# Learned estimates of DFT results for real and hypothetical materials (not simulated directly)

According to ML-r2SCAN+rVV10 with HSE06 band edges, CuZn(110) in contact with LaScO₃(001) has a Schottky barrier Φ_n of 2.51 eV.

At the ML-r2SCAN+rVV10 with HSE06 band edges level, Os(0001) in contact with Pb-terminated PbTiO₃(100) shows a Schottky barrier Φ_n of 1.11 eV.

At the ML-r2SCAN+rVV10 with HSE06 band edges level, Sn(100) in contact with 4H-type SiC(112̄0) shows a Schottky barrier Φ_n of 1.50 eV.

At the ML-r2SCAN+rVV10 with HSE06 band edges level, Mo(110) in contact with La₂SiO₅(1̄01) shows a Schottky barrier Φ_n of 2.23 eV.

According to ML-r2SCAN+rVV10 with HSE06 band edges, Sn(100) in contact with diamond-type C(001) has a Schottky barrier Φ_n of 4.43 eV.

At the ML-r2SCAN+rVV10 with HSE06 band edges level, Rh(111) in contact with CdF₂(110) shows a Schottky barrier Φ_n of 1.06 eV.

At the ML-r2SCAN+rVV10 with HSE06 band edges level, Ba(110) on Pb-ended PbTiO3(100) (tetragonal perovskite structure) shows a Schottky barrier Φ_n of 0.44 eV.

According to ML-r2SCAN+rVV10 with HSE06 band edges, Rh(001) in contact with LiYF₄(112) has a Schottky barrier Φ_n of 4.52 eV.

According to ML-r2SCAN+rVV10 with HSE06 band edges, Ir(001) in contact with ScPO₄(100) has a Schottky barrier Φ_n of 2.71 eV.

According to ML-r2SCAN+rVV10 with HSE06 band edges, Rh(111) in contact with corundum-type Ga₂O₃(0001) has a Schottky barrier Φ_n of 2.14 eV.

At the ML-r2SCAN+rVV10 with HSE06 band edges level, Zn(0001) in contact with LiCl(110) shows a Schottky barrier Φ_n of 3.93 eV.

According to ML-r2SCAN+rVV10 with HSE06 band edges, Cr(110) in contact with zinc blende-type SiC(110) has a Schottky barrier Φ_n of 0.51 eV.

At the ML-r2SCAN+rVV10 with HSE06 band edges level, Cu(001) in contact with Y₂Si₂O₇(111) shows a Schottky barrier Φ_n of 2.36 eV.

At the ML-r2SCAN+rVV10 with HSE06 band edges level, CoAl(110) on KCl(001) (rock salt structure) shows a Schottky barrier Φ_n of 3.09 eV.

According to ML-r2SCAN+rVV10 with HSE06 band edges, CuZn(110) on SrMoO4(001) (scheelite structure) has a Schottky barrier Φ_n of 0.94 eV.

According to ML-r2SCAN+rVV10 with HSE06 band edges, Nb(110) on ZnWO4(010) (wolframite structure) has a Schottky barrier Φ_n of 0.42 eV.